Machine-learning estimates, not calculations

- P63/mmc Mg(0001) on a P4/nmm PaAs2(001) substrate: ML-predicted r2SCAN+rVV10 ideal work of separation (W_sep) 1.32 J/m²
- Pnma SrCaGe(100) on a P-3m1 Sm2O2S(0001) substrate: ML-predicted r2SCAN+rVV10 ideal work of separation (W_sep) 0.71 J/m²
- Pm-3m TiRu(111) on a Fm-3m HfB12(100) substrate: ML-predicted r2SCAN+rVV10 ideal work of separation (W_sep) 4.61 J/m²
- P21/m HfSe3(001) on an I4/mmm Ba2PbO4(110) substrate: ML-predicted r2SCAN+rVV10 ideal work of separation (W_sep) 0.42 J/m²
- P3221 CaIr2P2(10-10) on a P2/c MgWO4(010) substrate: ML-predicted r2SCAN+rVV10 ideal work of separation (W_sep) 0.9 J/m²
- P63/mmc Mg(10-10) on a C2/m Sc2Si2O7(110) substrate: ML-predicted r2SCAN+rVV10 (remark: this method failed a lab check: work of separation) ideal work of separation (W_sep) 0.79 J/m²
- P-62m TaN(11-20) on Fm-3m AgCl(110): ML-predicted r2SCAN+rVV10 (remark: this method failed a lab check: work of separation) ideal work of separation (W_sep) 0.66 J/m²
- Cmce Ga(001) on an I-42d CaGeN2(110) substrate: ML-predicted r2SCAN+rVV10 (remark: this method failed a lab check: work of separation) ideal work of separation (W_sep) 1.29 J/m²